Properties predicted by machine learning

[ML-r2SCAN meta-GGA] S impurity in Cu at T = 500 K: Gibbs free energy of grain boundary segregation = -1.0 eV
[ML-r2SCAN meta-GGA] Rh in Ni at 700 K: Gibbs free energy of grain boundary segregation = -0.2 eV
[ML-r2SCAN meta-GGA] Fe in hcp Co at 600 K: Gibbs free energy of grain boundary segregation = -0.1 eV
[ML-r2SCAN meta-GGA] Sr in Ru at 900 K: Gibbs free energy of grain boundary segregation = -1.6 eV
[ML-r2SCAN meta-GGA] Ga impurity in Ir at T = 850 K: Gibbs free energy of grain boundary segregation = -0.4 eV
[ML-r2SCAN meta-GGA] Mg impurity in Cu at T = 850 K: Gibbs free energy of grain boundary segregation = -0.4 eV
[ML-r2SCAN meta-GGA] Cl impurity in Mo at T = 600 K: Gibbs free energy of grain boundary segregation = -2.2 eV
[ML-r2SCAN meta-GGA] O in Cu at 700 K: Gibbs free energy of grain boundary segregation = -0.8 eV
[ML-r2SCAN meta-GGA] Pd impurity in Au at T = 650 K: Gibbs free energy of grain boundary segregation = -0.1 eV
[ML-r2SCAN meta-GGA] Hf in Al at 550 K: Gibbs free energy of grain boundary segregation = -0.3 eV
[ML-r2SCAN meta-GGA] Mo in Al at 650 K: Gibbs free energy of grain boundary segregation = -0.3 eV
[ML-r2SCAN meta-GGA] Mg impurity in Ag at T = 900 K: Gibbs free energy of grain boundary segregation = -0.1 eV